Predictions of a model fitted to DFT for known or invented materials (not first-principles results)

## K2AmTeO6 (space group Fm-3m), (100) surface
ML-r²SCAN results
surface energy: 0.84 J/m²

## Fe8BRhC3 (space group P3, trigonal)
ML-PBEsol results
resistivity at 300 K: 86 μΩ cm

## V3Ge/AlN(000-1) interface
ML-r²SCAN results
interface energy: 2.39 J/m²

## SnV2Au (space group Ama2, orthorhombic)
ML-r²SCAN results
plasma frequency: 1.87 eV

## Fr3La2YP2O11 (space group P-1, triclinic), yttrium vacancy migration, ion charge: 3, path: the easiest
ML-HSE06 on a learned potential's paths results
migration barrier: 2.45 eV

## NaFeCuGeSe (space group P3m1, trigonal)
ML-r²SCAN results
energy of formation: -0.31 eV per atom

## Ba4UTa2WO12 (space group P42nm)
ML-r²SCAN results
hole mass: 2.40 m_e

## VRh on InP(001)
ML-r²SCAN results
interface energy: -0.07 J/m²